Surrogate-model predictions for materials that may not exist (not first-principles results).

Within ML-r²SCAN+D4, BiPOSeS (No. 14) is found to have a modulus of rigidity (G) of 14.5 GPa.

Within ML-r²SCAN+rVV10, bilayer BaSbTe2F (remark: this method failed a lab check) is found to have an ideal work of separation of 0.322 J/m2.

Within an ML model of the study of a defect (r²SCAN, against HSE06's band edges), Re on Sr's site in LiSr2BiSe (P21/m) (remark: further charges may be stable) is found to have a defect formation enthalpy at mid-gap EF under the growth conditions most favourable to the defect of 3.46 eV.

Ga12GeO20 (No. 197) was studied in ML-DFT-HSE06, where its ion-clamped dielectric constant equals 3.59.